ML estimates for known or invented materials (not simulated directly).

triclinic La3Ag3Se2SO3 in P-1 / ML-r²SCAN / average longitudinal optical (LO) phonon energy: 33.8 meV
monoclinic calcium magnesium tungsten oxide (Ca2MgWO6) in C2/m / ML-r²SCAN / average longitudinal optical (LO) phonon energy: 73.7 meV
tetragonal barium hafnium sulfide (Ba4Hf3S10) in I4/mmm / ML-r2SCAN+rVV10 and r2SCAN / average longitudinal optical (LO) phonon energy: 33.2 meV
cubic indium silver lead fluoride (In2Ag5PbF15) in Im-3m / ML-r²SCAN / average longitudinal optical (LO) phonon energy: 30.7 meV
monoclinic thallium zinc fluoride (Tl2Zn3F8) in C2/m / ML-r²SCAN / average longitudinal optical (LO) phonon energy: 35.0 meV
triclinic BaAg2SnSeO3 in P1 / ML-r2SCAN+rVV10 and r2SCAN / average longitudinal optical (LO) phonon energy: 27.3 meV
tetragonal Na8Mn3Te3P4Se12 in P4/nmm / ML-r2SCAN+rVV10 and r2SCAN / average longitudinal optical (LO) phonon energy: 22.1 meV
NASICON-type NaSn2(PO4)3 in R-3 / ML-r²SCAN / average longitudinal optical (LO) phonon energy: 62.6 meV
monoclinic bismuth scandium sulfide (BiScS3) in P21/m / ML-r2SCAN+rVV10 and r2SCAN / average longitudinal optical (LO) phonon energy: 33.1 meV
monoclinic BaSrNbBiO6 in P21/c / ML-r²SCAN / average longitudinal optical (LO) phonon energy: 62.8 meV
SrZnB2O5 in C2 / ML-r²SCAN / average longitudinal optical (LO) phonon energy: 52.8 meV
trigonal Ga2GeTe2 in P3m1 / ML-r2SCAN+rVV10 and r2SCAN / average longitudinal optical (LO) phonon energy: 22.6 meV